ML-r²SCAN+rVV10 predicts that KLiTe (P4/nmm) has a direction-averaged phonon thermal conductivity of the isotopically pure crystal at 300 K from the Boltzmann transport equation with r2SCAN of 2.94 W/(m·K).